Within ML-r²SCAN+U and HSE06, trigonal thallium iron oxide (Tl$_2$Fe$_4$O$_9$) (space group P$\bar{3}$c1) is found to have a static k value of 21.8.
Within ML-r²SCAN+rVV10, hexagonal Mg(0001) on tetragonal Ba$_2$SnO$_4$(001) (remark: this method failed a lab check) is found to have a work of separation W$_{sep}$ of 0.58 J/m².
A neutral beryllium-site vacancy (VBe) in tetragonal beryllium aluminum carbide (BeAl$_2$C$_2$) (space group I$\bar{4}$) (beryllium chemical potential at its upper limit) was studied in ML-DFT-r2SCAN, where its E$_{form}$ equals 3.23 eV.
a-Sc–Ta–Si–Al–O–N (11.6 at.% Sc, 10.9 at.% Ta, 10.9 at.% Si, 2.9 at.% Al, 49 at.% O and 14.6 at.% N) was studied in ML-DFT-r2SCAN (remark: a learned potential made the glass), where its estimated bandgap with tail states equals 2.97 eV.